Neither calculated nor measured, every value below is a machine-learned model's estimate of what the named method would find. Some random noise has been added.

Using estimated r2SCAN, we find that the interfacial segregation energy (energy at the preferred interface site, taking the semiconductor interior as zero) for the V3Pd/Ge(110) heterointerface hosting an interstitial Fe atom (remark: an idealized interface) is -2.13 eV.
[estimated HSE06] The binding energy (neutral pair relative to its separate neutral parts, positive if bound) for the nearest-neighbour configuration of Na substituting for Ge and a vacant O site in rutile GeO2 is 5.4 eV.
Checked the estimated r2SCAN bulk-to-interface transfer energy (dopant energy at the best interface site minus that in the semiconductor) for a single H interstitial at the Ge(111) face beneath a layer of CuSe2 (remark: an idealized interface) and got -0.8 eV.
In this work, the binding energy for one Ti atom in place of a host Ce atom directly beside an interstitial Al atom in fluorite CeO2 (remark: all defects neutral) at the estimated HSE06 level is 2.51 eV.
For Bi(0001)/W-ended WC(0001) (tungsten carbide structure) with 2.6 atoms/nm² of S between film and substrate (remark: this method has passed no lab check, and failed one on pairs that react), the estimated r2SCAN+rVV10 work of adhesion (energy per area to part the interface into relaxed surfaces, leaving the impurity where the energy is lower) is about 1.2 J/m2.
Within the estimated HSE06 approximation, the binding energy (drop in energy from two distant neutral defects to one neutral pair) for the Pt_Ge substitutional defect with the In-on-Si substitution as its nearest neighbour in SiGe, ordered as zinc blende (the real alloy is random) takes the value about 0.5 eV.
At the estimated r2SCAN level, the segregation energy (negative when the best interface site is more stable than a site inside the semiconductor) for the Mo2N/Ge(001) heterointerface hosting the S_Ge substitutional defect (remark: an idealized interface) is -2.3 eV.
We consider S at an interstitial site as a nearest neighbour of Be occupying one Ge site in SiGe, for which the estimated HSE06 neutral binding energy (referenced to the two isolated neutral defects, positive if pairing is favoured) is 1.32 eV.
Applied to a single Si atom replacing Sc paired with the Sc_i defect at nearest-neighbour distance in Sc2O3, estimated HSE06 gives the complex binding energy (sum of the two neutral formation energies minus that of the neutral pair) as about 0.45 eV.
For the best-site segregation energy (interface minus semiconductor interior) for one Zr atom in an interstitial position sitting between the Y2In (relaxed from COD 1539401) film and the Si(111) surface (remark: an idealized interface), the estimated r2SCAN value is -2.2 eV.
For reference, the estimated r2SCAN bulk-to-interface transfer energy (dopant energy at the best interface site minus that in the semiconductor) for an interstitial Al atom in the interfacial region of YZn/Si(110) (remark: an idealized interface) is -2.3 eV.
The dopant segregation energy (positive if the dopant prefers the semiconductor interior to every interface site) for an interstitial Cl atom at the interface between Ni2Si and Ge(110) (remark: an idealized interface), according to estimated r2SCAN, is -2.7 eV.
Going by estimated r2SCAN, the interfacial work of separation (both surfaces relaxed, impurity retained by the one that binds it more strongly) for the Ga(010)-on-bixbyite-type Y2O3(110) interface carrying B at a dose of 7.6e14 cm^-2 (remark: not checked against measurements) should be 0.8 J/m².
Question: For the interface between Pd(111) and ZnWO4(010) (wolframite structure) containing 8.8 atoms of B per square nanometre (remark: not checked against measurements), what is the relaxed work of separation (cost per unit area of detaching the film, with the impurity on the more favourable face) in estimated r2SCAN? Answer: 0.9 J/m2.
Estimated separation energy per unit area (after relaxation, impurity kept on the side that minimizes the energy) for an overlayer of Al(001) on Mo2C(110) (ζ-Fe2N structure) with Si impurities at 4.2e14 cm⁻² at the buried interface (remark: not checked against measurements) (estimated r2SCAN): about 2.7 J/m2.
